Estimates from a network trained on simulations for known or invented materials

[ML-r2SCAN] Sr2Rh2Al3 in C2/m: energy of formation = -0.68 eV per atom
[ML-r2SCAN+rVV10] CuC5 in P-3m1: energy of formation = 0.20 eV per atom
[ML-r2SCAN] Zr2VW3 in P3: energy of formation = -0.01 eV per atom
[ML-r2SCAN] antiperovskite InCo3N: energy of formation = -0.01 eV per atom
[ML-rev-vdW-DF2] Sn5NiMn3As10 in Pm: energy of formation = -0.09 eV per atom
[ML-r2SCAN] Zr3IrZnBa in P2_1/m: energy of formation = -0.38 eV per atom
[ML-r2SCAN] AlInPd3 in P2_1/m: energy of formation = -0.67 eV per atom
[ML-LDA] AlNi5P in P4/mmm: energy of formation = -0.58 eV per atom
[ML-r2SCAN+U] CrPVO6 in P4_2nm: energy of formation = -2.40 eV per atom
[ML-r2SCAN+rVV10] Ti4SnO10 in P-1: energy of formation = -3.08 eV per atom
[ML-r2SCAN+rVV10] AlAuLa2Se5 in Cmc2_1: energy of formation = -1.56 eV per atom
[ML-r2SCAN] MnLu2Sb2 in P-4m2: energy of formation = -0.81 eV per atom